Estimates, from a fitted model

Columns: ML-estimated thermal conductivity [W/(cm K)]; ML-estimated bulk modulus K [gigapascals]; ML-estimated characteristic Debye temperature [K]; ML-estimated volume per atom [Å³]; ML-estimated Young's modulus [GPa]
NiGaPS 0.11, 89, 335, 16.50, 109
AlFe$_2$W 0.19, 216, 430, 12.60, 270
dipalladium oxide 0.12, 171, 252, 12.75, 94
Li0.44Ag0.56AlSe2 0.010, 52, 240, 23.5, 50
Ca1.008Mg0.984Fe0.005Mn0.003C1.94Ge0.06O6 0.054, 100, 576, 10.62, 119
BaCr$_5$P$_3$ 0.042, 88, 407, 16.04, 141
terbium sesquiselenide 0.014, 75, 239, 24.7, 86
SrWO$_3$ 0.46, 192, 437, 12.68, 220
CoGeS 0.09, 128, 520, 14.44, 221
TmNiS 0.13, 109, 308, 16.80, 140
Cs$_5$Cr$_2$SiSb$_3$As$_2$ 0.0078, 17.1, 135, 37.0, 24.5
TlGaP$_2$ 0.077, 74, 304, 23.1, 98
CsRu$_4$P$_{12}$ 0.10, 151, 528, 16.22, 227
LiNbS$_3$ 0.017, 51, 311, 18.86, 59
AlMnDy3S7 0.011, 71, 299, 20.6, 91
Y$_2$Pb$_2$O$_7$ 0.018, 163, 407, 13.57, 191
Bi2O5S (Aem2) 0.013, 48.7, 245, 15.03, 63
ScGeTe3 0.015, 32.0, 188, 29.9, 43.2
Pb$_{0.95}$Sn$_{0.05}$S 0.016, 52, 195, 26.1, 72
OsI4 (#65) 0.011, 14.9, 107, 35.9, 21.7
aluminium(II) oxide 0.23, 127, 656, 12.22, 171
TlPPd$_2$Se$_4$ 0.0078, 34.8, 165, 23.9, 37.7
RbAlTe$_2$ 0.011, 16.4, 144, 36.0, 22.8
V4InSe8 0.019, 79, 264, 20.5, 84
Cs$_2$Rb$_3$Co$_2$Bi$_3$ 0.0070, 16.4, 114, 40.2, 19.8
Al$_{0.77}$Ga$_{0.23}$N 0.30, 205, 838, 10.65, 305
BrSe$_2$ 0.013, 13.1, 141, 29.6, 19.5
ZrRhSi 0.12, 181, 399, 15.86, 265
Mn2TeS 0.022, 45.7, 207, 23.3, 48.4
Pr(OsP)$_2$ 0.11, 124, 319, 16.92, 213
cerium gallate 0.044, 175, 484, 11.80, 209
neodymium digermanate 0.022, 133, 435, 13.26, 148